Provenance: each value below was estimated by a machine-learned model emulating the named method, and none was calculated or measured. Some random noise has been added.

With exchange and correlation described by surrogate HSE06, the pair binding energy (neutral charge states, negative if unbound) for one Ru atom in an interstitial position taken up by a vacancy on the Al sublattice in AlN is 9.8 eV.
For a defect pair in bixbyite In2O3 with one Sr atom in place of a host In atom next to the V_In defect, we find the surrogate HSE06 pair stabilization energy (energy saved by combining two neutral defects into a neutral complex) to be -0.4 eV.
For the binding energy (drop in energy from two distant neutral defects to one neutral pair) for H substituting for O with an extra Hf atom between lattice sites as its nearest neighbour in Cu2O, the surrogate HSE06 value is about 1.08 eV.
The surrogate HSE06 number for the defect binding energy (pair and separate parts all uncharged, positive means bound) of interstitial Ag immediately neighbouring the vanadium interstitial in C is 3.6 eV.
We consider the 1NN complex of an interstitial Sc atom with a single Sr atom replacing Al in Al2O3 (C2/m), for which the surrogate HSE06 pair stabilization energy (energy saved by combining two neutral defects into a neutral complex) is 7.18 eV.
Based on surrogate HSE06, the binding energy (separated minus paired, all defects neutral) for the Br-on-Se substitution next to Ca on the Zn sublattice in zinc-blende ZnSe is estimated at 0.8 eV.
Within surrogate HSE06, the neutral-pair binding energy (positive when the pair is more stable than its separate neutral parts) for the nearest-neighbour configuration of an interstitial Pt atom and the Zn_i defect in litharge-type SnO comes to 1.3 eV.
At the surrogate HSE06 level, the pairing energy (isolated neutral defects minus neutral pair, positive if bound) for the 1NN complex of the As_N substitutional defect with the Pd_Ga substitutional defect in wurtzite GaN is 1.9 eV.
